a GaAs(110) [F-43m]/BaHBr(101) [P4/nmm] stack was studied in ML-r²SCAN+rVV10 with HSE06 band edges, where its valence offset (film less substrate) equals 2.11 eV.

Within ML-r²SCAN with hybrid band edges, Ga0.7La0.3O1.5 on top of GaN (remark: a learned potential made the glass; this method failed a lab check) is found to have an electron barrier of 0.96 eV.

Within an ML model of a learned potential, amorphous Ge30Si8Se62 is found to have a density of 4.04 g/cm³.

Within an ML model of a dielectric-dependent hybrid+SOC, a PbSnO3/NaSbO3 heterostructure on a (001) Sr0.5Pb0.5Ti0.75Ge0.25O3 substrate (remark: this method failed a lab check) is found to have an electron barrier from the first layer into the second of -1.28 eV.

Within ML-HSE06 hybrid DFT, monoclinic Ag6Cd3Sb4O9S3 (space group P21/c) is found to have an estimated band gap of 2.09 eV.

melt-quenched amorphous HfO2-TeO2-SiO2 (16 mol% TeO2 and 10 mol% SiO2, balance HfO2) was studied in ML-r2SCAN meta-GGA (remark: a learned potential made the glass), where its static dielectric constant equals 16.4.

orthorhombic RbScZnTe3 (space group Cmcm) was studied in an ML model of an optimally tuned hybrid with spin-orbit coupling, where its estimated band gap equals 1.90 eV.

Within ML-r²SCAN+rVV10 with HSE06 band edges, a BaMg2P2(0001) [P-3m1]/RbHoSe2(0001) [R-3m] stack (remark: 4f levels left out) is found to have a valence offset (film less substrate) of -1.53 eV.

Within ML-HSE06+SOC, GaAs0.75Sb0.25/In0.8125Ga0.1875P on GaAs(001) (remark: this method failed a lab check) is found to have a hole barrier from the first layer into the second of 0.74 eV.

a ZnSe/SiGe (Ge content 40.625%) heterostructure on a (001) Si0.1875Ge0.8125 substrate was studied in ML-HSE06+SOC (remark: this method failed a lab check), where its electron barrier from the first layer into the second equals -0.31 eV.

Within ML-r2SCAN meta-GGA, the (310) surface of cubic CaNi12Cd3Te16 (space group I-43m) is found to have a surface energy of 0.46 J/m2.

trigonal Ti3Nb2N4 (space group P-3m1) was studied in ML-r2SCAN meta-GGA, where its estimated band gap equals 0.00 eV.